Within ML-r²SCAN and HSE06, trigonal AgSbTeO6 (space group No. 163) is found to have an electronic contribution to the dielectric constant of 3.67.
monoclinic ZrGa24Ge5O48 (space group No. 10) was studied in ML-HSE06, where its electronic contribution to the dielectric constant equals 3.50.
monoclinic In2Sr3As4 (space group No. 15) was studied in ML-r²SCANh, where its electronic contribution to the dielectric constant equals 8.8.
orthorhombic ZnCa2P2 (space group No. 72) was studied in ML-r²SCAN and r²SCAN+rVV10, where its electronic contribution to the dielectric constant equals 8.4.